Estimates, from a fitted model

Columns: ML-estimated band gap E_g [electronvolts]; ML-estimated thermal conductivity [W/m·K]; ML-estimated static dielectric constant; ML-estimated formation enthalpy [eV/atom]
LaOBr$_{0.97}$I$_{0.03}$ 5.34 2.82 14.5 -3.3
Pd(HO$_3$)$_2$ 2.15 5.2 5.8 -0.36
Cd$_3$As$_{0.87}$P$_{1.13}$ 0.26 1.79 23.1 -0.20
MgC$_{0.8}$N$_{0.2}$O$_3$ 4.76 4.40 7.2 -2.1
Ca$_2$MgP$_2$ 2.07 2.96 13.7 -1.2
CeFeSBr$_3$Cl 2.27 0.91 8.4 -1.6
Yb$_4$Zn$_3$CdS$_{10}$ 2.63 2.09 12.7 -1.6
YCdAgTe3 1.23 0.71 15.3 -0.8
ErBiO$_3$ 2.90 1.51 32.0 -2.6
LuBa$_3$Bi$_{0.02}$Ru$_{3.98}$O$_{12}$ 0.18 1.65 28.5 -2.2
DyV$_2$Bi$_2$I$_3$O$_{17}$ 2.60 1.02 23.4 -1.5
Cu$_{0.55}$Ga$_{0.62}$Ge$_{0.38}$S$_2$ 2.46 2.28 9.5 -0.68
NaLaS6Cl2 2.64 1.01 9.1 -1.1
Pr0.5Sm0.5BS3 2.50 1.20 14.9 -1.5
TaAg$_3$Se$_4$ 2.26 0.97 5.7 -0.45
Sn$_{0.97}$Te$_{0.03}$O 1.22 3.69 18.0 -1.5
Ag5Te1.92Se0.08Cl 1.00 0.212 18.0 -0.24
Bi$_{0.5}$Gd$_{1.5}$O$_3$ 3.49 1.47 19.1 -3.1
C$_{0.9}$Si$_{0.1}$ 4.38 484 6.8 0.07
GdYO$_3$ 5.80 2.88 20.0 -3.9
B$_{14}$NZn 2.03 21.4 11.9 -0.19
CsPb$_{0.79}$Sn$_{0.21}$I$_3$ 1.50 0.250 25.6 -1.1
Rb0.96K0.04PPbS4 2.58 0.70 18.8 -0.75
CdAg$_2$SnSe$_4$ 1.05 0.80 10.8 -0.38